# Estimates from a network trained on simulations for possibly hypothetical materials (not simulated directly)

Calculations on a LaSc<sub>0.75</sub>Y<sub>0.25</sub>O<sub>3</sub>/SrSnO<sub>3</sub> heterostructure, coherently strained to (001)-oriented CaTiO<sub>3</sub> with an ML model of a dielectric-dependent hybrid with spin–orbit coupling (remark: this method failed a lab check) yield a valence band offset of LaSc<sub>0.75</sub>Y<sub>0.25</sub>O<sub>3</sub> with respect to SrSnO<sub>3</sub> of 0.93 eV.
Calculations on non-crystalline Ti<sub>0.81</sub>Zr<sub>0.19</sub>O<sub>x</sub> with ML-r2SCAN with HSE06's shift (remark: a learned potential made the glass; this method failed a lab check) yield a predicted optical gap E<sub>opt</sub> from Tauc extrapolation of 4.06 eV.